amorphous La66Ti25Ge9 oxide / ML-r2SCAN+rVV10 (remark: a learned potential made the glass) / Young's modulus 86 GPa
glassy S-Sb-Te-Mg (28 at.% Sb, 22 at.% Te and 5 at.% Mg, balance S) / ML-HSE06 hybrid DFT (remark: a learned potential made the glass) / predicted gap without tail states 1.6 eV
triclinic C4H3Cl4O4Rb (P-1, no. 2), (1-13) face / ML-r2SCAN+rVV10 / ionization potential 6.7 eV
orthorhombic Ca5LiAsP2O5 (Pnma, no. 62) / ML-HSE06 hybrid DFT / electronic permittivity 4.9
Sb(0001) on C(111) (diamond structure) / ML-r2SCAN+rVV10 with HSE06 band edges / electron barrier 3.9 eV
In0.6875Al0.125Ga0.1875As0.875Sb0.125–AlSb heterointerface, pseudomorphic on In0.3125Ga0.6875As(001) / ML-HSE06+SOC (remark: this method failed a lab check) / electron barrier from the first layer into the second 0.6 eV
monoclinic intermetallic Ca5Hf4Mg4Au12 (C2/m, no. 12) / ML-r2SCAN+rVV10 / shear modulus 31 GPa
triclinic intermetallic Ta11Al4 (P-1, no. 2), (001) face / ML-r2SCAN meta-GGA / work function 4.3 eV